Output of a DFT surrogate for known or invented materials:

Calculations on MoEr₂O₆ (P2/c) with ML-HSE06 (remark: 4f levels left out) yield a predicted energy gap of 3.79 eV.
Calculations on amorphous SiO2/HfO2 with an oxide layer of 75% La and 25% Al with ML-r²SCAN (remark: a learned potential made the glass; this method failed a lab check; the HfO2 is largely crystalline) yield a threshold voltage shift ΔV_th of -0.507 V.
With ML-r²SCAN, we obtain for Ga₁₀Ir₄Ho₃Na₂ (P4/mbm) a modulus of elasticity in shear of 43.0 GPa.
With ML-HSE06, we obtain for VCa₃O₄ (I-43m) a predicted energy gap of 3.36 eV.